Surrogate-model predictions

- rutile SnO2, nearest-neighbour pair of Al at a site normally held by Sn and one Mn atom in an interstitial position: ML-predicted HSE06 reaction energy gain for Al_Sn(-1) + Mn_i(+2) → Al_Sn–Mn_i(+1) 1.6 eV
- 2H-AlN, Al monovacancy paired with an extra N atom between lattice sites at nearest-neighbour distance: estimated HSE06 association energy for v_Al(-1) + N_i(0) → v_Al–N_i(-1) 3.51 eV
- bixbyite In2O3, Sb on the In site paired with a Si atom occupying an In site: estimated HSE06 defect-pair binding energy for Sb_In(+2) + Si_In(+1) → Sb_In–Si_In(+3) -0.23 eV
- hexagonal GaN, complex of Zn replacing Ga and an interstitial vanadium atom: surrogate HSE06 pair binding energy (n-type limit, E_F = E_c, energy cost of separating the pair) 0.71 eV
- β-Si3N4, Mn_Si-H_i complex: ML-estimated HSE06 complex binding energy with E_F at mid-gap 1.83 eV
- InGaZnO4 [P2/m], N in place of one O atom next to Sc in place of one Ga atom, an ordered alloy: ML-HSE06 pair binding energy at total charge -1 -0.18 eV
- zinc-blende ZnTe, Mo_Zn-Mn_i pair: estimated HSE06 binding energy (positive if they attract) (between neutral defects) 0.6 eV
- monoclinic ZrO2 [P21/c], 1NN complex of a single B atom replacing Zr with the Hf_Zr substitutional defect: estimated HSE06 complex binding energy, B_Zr(-2) + Hf_Zr(0) → B_Zr–Hf_Zr(-2) 0.06 eV
- 4H-SiC, selenium in place of one carbon atom next to tellurium replacing a silicon atom: ML-predicted HSE06 stabilization energy of the pair in Se_C(+2) + Te_Si(0) → Se_C–Te_Si(+2) 0.57 eV
- monoclinic HfO2, Si occupying one Hf site in the first coordination shell of the Cd-on-Hf substitution: ML-predicted HSE06 reaction energy gain for Cd_Hf(-2) + Si_Hf(0) → Cd_Hf–Si_Hf(-2) 0.64 eV
- β-Ga2O3, Be occupying one Ga site with the Cu interstitial as its nearest neighbour: ML-estimated HSE06 binding energy (Fermi level at the host's own trapped hole's level) 0.69 eV
- diamond cubic Si [Fd-3m], interstitial Ni next to interstitial vanadium (V, which isn't a vacancy): ML-HSE06 binding energy (positive if they attract) (Fermi level at the conduction band's bottom) 0.42 eV
- B4 ZnO, nearest-neighbour configuration of Te on the O sublattice and interstitial Co: ML-predicted HSE06 charge-conserving binding energy for Te_O(+1) + Co_i(+2) → Te_O–Co_i(+3) 0.13 eV
- quartz-type GeO2, 1NN complex of Ge at an interstitial site with the Cl-on-O substitution: estimated HSE06 binding energy evaluated at the host's own trapped hole's level -1.57 eV
- zinc-blende ZnS, nearest-neighbor pair of substitutional lithium on the zinc sublattice and gallium at a zinc site: estimated HSE06 binding energy when E_F lies at the valence band's top 0.51 eV
- bulk 2H-MoS2, V_S-Fe_i complex: surrogate HSE06 binding energy (positive if they attract) (Fermi level at the valence band's top) 1.2 eV
- zinc-blende GaAs [F-43m], V_Ga vacancy beside a F atom occupying an As site: surrogate HSE06 pair binding energy (F_As(+2) + v_Ga(-1) → F_As–v_Ga(+1)) 2.16 eV
- α-quartz SiO2 [P3221], Ge on Si's site next to P on Si's site: estimated HSE06 binding energy, neutral complex from neutral partners 0.66 eV
- zinc-blende CdTe [F-43m], La_Cd-Ni_i pair: estimated HSE06 binding energy (positive if they attract) (Fermi level at the conduction band's bottom) 0.13 eV
- HfZrO4 [Pc], nearest-neighbor pair of a Hf vacancy and In substituting for Hf, an ordered alloy: ML-estimated HSE06 binding energy with pair and constituents neutral 0.82 eV
- bixbyite Sc2O3, H_i interstitial beside a Be_i interstitial: ML-estimated HSE06 charge-neutral pair binding energy 2.98 eV
- hexagonal La2O3 [P-3m1], 1NN complex of P substituting for O with a single Te atom replacing O: estimated HSE06 stabilization energy of the pair in P_O(-1) + Te_O(-2) → P_O–Te_O(-3) 0.51 eV
- anatase TiO2 [I41/amd], 1NN complex of P at a site normally held by O with a single P atom replacing Ti: surrogate HSE06 complex binding energy, P_O(+7) + P_Ti(+1) → P_O–P_Ti(+8) 0.38 eV
- C [Fd-3m], complex of interstitial C and an extra, interstitial O atom: ML-HSE06 fixed-charge binding energy (q = +1) 3.58 eV